La(111) on Zr-terminated SrZrO3(010) (orthorhombic perovskite type)
functional: ML-r²SCAN+rVV10
remark: this method failed a lab check
W_sep: 1.75 J/m2

Pt(001) on W2C(111) (ζ-Fe2N type)
functional: ML-r²SCAN+rVV10
remark: this method failed a lab check
W_sep: 4.58 J/m2

Fe(110) on Si-terminated Mo5Si3(110) (W5Si3 type)
functional: ML-r²SCAN+rVV10
remark: this method failed a lab check
W_sep: 4.01 J/m2

Na(110) on B-terminated Mo2B(001) (CuAl2 type)
functional: ML-r²SCAN+rVV10
remark: this method failed a lab check
W_sep: 1.48 J/m2

Co(0001) on Mo2N(101) (anti-anatase type)
functional: ML-r²SCAN+rVV10
remark: this method failed a lab check
W_sep: 3.68 J/m2

Sc(0001) on CoSi2(110) (fluorite type)
functional: ML-r²SCAN+rVV10
remark: this method failed a lab check
W_sep: 4.21 J/m2

Nb(110) on LiNbO3(11−20) (lithium niobate type)
functional: ML-r²SCAN+rVV10
remark: this method failed a lab check
W_sep: 2.51 J/m2

CuPd(110) on KBr(001) (rock salt structure)
functional: ML-r²SCAN+rVV10
remark: this method failed a lab check
W_sep: 0.58 J/m2

Pd(111) on ReO3(110) (rhenium trioxide type)
functional: ML-r²SCAN+rVV10
remark: this method failed a lab check
W_sep: 0.73 J/m2

Al(111) on Ni2Si(210) (Co2Si type)
functional: ML-r²SCAN+rVV10
remark: this method failed a lab check
W_sep: 2.94 J/m2

Pd(001) on Hf-terminated SrHfO3(010) (orthorhombic perovskite type)
functional: ML-r²SCAN+rVV10
remark: this method failed a lab check
W_sep: 1.53 J/m2

TiN(001) on HfO2(001) (baddeleyite structure)
functional: ML-r²SCAN+rVV10
remark: this method failed a lab check
W_sep: 1.40 J/m2